Neural-network predictions

YIn3 deposited on SiGe(001)
functional: ML-r2SCAN with HSE06 band edges
remark: this method failed a lab check
φ_Bn: 0.3 eV

Cu6Hg3Sb4S12 in C2/c, Sn on Sb's site, in the growth that favours it most
functional: ML-r2SCAN with HSE06 band edges
remark: further charges may be stable
defect formation energy at mid-gap: 0.4 eV

CaAlF5 (calcium pentafluoroaluminate) in C2/c, #15
functional: ML-r²SCAN
static ε_r: 5.6

Cu3Ga3Te4Se2 in C2, Mg on Cu's site, in the growth that favours it most
functional: ML-r2SCAN+rVV10 with HSE06 band edges
remark: further charges may be stable
defect formation energy at mid-gap: 0.8 eV

I4/mmm TiAl3(001) on R-3m CuAlO2(01-12)
functional: ML-r2SCAN+rVV10 with HSE06 band edges
remark: this method failed a lab check
φ_Bn: 1.5 eV

Al(111) on LaGaO3(100) (orthorhombic perovskite structure)
functional: ML-r2SCAN+rVV10
remark: this method failed a lab check
interfacial cleavage energy: 1.5 J m⁻²

FeOs10Si3 in Fm-3m, neutral Si vacancy, Si-rich
functional: ML-r²SCAN
formation enthalpy: 2.8 eV

ZrSe2 monolayer supported on Cu(100)
functional: ML-r2SCAN+rVV10 with HSE06 band edges
remark: this method failed a lab check
φ_Bn: 0.2 eV